{"formula": "C11H15NO2", "sg": "P2_1, No. 4", "xc": "ML-r2SCAN+rVV10", "κL (avg., isotopically pure, 300 K, r2SCAN-BTE) [W/(m K)]": 1.52}
{"formula": "samarium orthophosphate", "sg": "I4_1/amd, No. 141", "case": "300 K", "xc": "ML-DFT (r2SCAN)", "lattice thermal conductivity κl in the absence of isotopic disorder [W/(m K)]": 14.5}
{"formula": "BaAg(SO4)2", "sg": "P-1, No. 2", "case": "300 K", "xc": "ML-DFT (r2SCAN)", "lattice thermal conductivity κl in the absence of isotopic disorder [W/(m K)]": 1.32}
{"formula": "ScGaSnO5", "sg": "P2/m, No. 10", "xc": "ML-DFT (r2SCAN)", "κL (avg., isotopically pure, 300 K, r2SCAN-BTE) [W/(m K)]": 16.2}
{"formula": "Na15Sr3Mg2BiO15", "sg": "P2_12_12_1, No. 19", "case": "300 K", "xc": "ML-DFT (r2SCAN)", "lattice thermal conductivity κl in the absence of isotopic disorder [W/(m K)]": 1.89}
{"formula": "La2SrZrS6", "sg": "P2_1/c, No. 14", "case": "300 K", "xc": "ML-DFT (r2SCAN)", "lattice thermal conductivity κl in the absence of isotopic disorder [W/(m K)]": 1.24}
{"formula": "Ho2B2SO4", "sg": "P63/mmc", "case": "at 300 K", "xc": "ML-DFT (r2SCAN)", "lattice thermal conductivity κl in the absence of isotopic disorder [W/(m K)]": 5.6}
{"formula": "ordered Cu2Sn0.25Si0.75S3", "sg": "Pbam, No. 55", "xc": "ML-DFT (r2SCAN)", "κL (avg., isotopically pure, 300 K, r2SCAN-BTE) [W/(m K)]": 2.34}